Task: estimate the ML-r2SCAN result for W2Rh (space group Fmmm).
Answer: CIELAB lightness 81.7

Q: What does ML-r2SCAN give for Sc5ZrAg4 (space group P4/mmm)?
A: The lowest unscreened intraband plasma energy over electric-field directions is 2.56 eV.

Task: estimate the ML-r2SCAN and r2SCAN+rVV10 result for ZnInBiTe2Se2 (space group P1).
Answer: index of refraction (n) 3.12

Q: What does ML-r2SCAN+rVV10 give for selenium(VI) fluoride (space group Pnma)?
A: The crystal density is 3.45 g/cm³.

Q: What does ML-r2SCAN give for BeSiP2 (space group P-4m2)?
A: The phonon free energy at 1000 K is -179 meV/atom.

Q: What does ML-r2SCAN give for KTaMoSi4N8 (space group Pmc21)?
A: The crystal density is 4.87 g/cm³.

Task: estimate the ML-r2SCAN result for YTa2Ru3 (space group P4/mmm).
Answer: elastic modulus c66 83.0 GPa

Q: What does ML-r2SCAN give for Ba3O2SnGe (space group Imm2)?
A: The elastic modulus c33 is 72 GPa.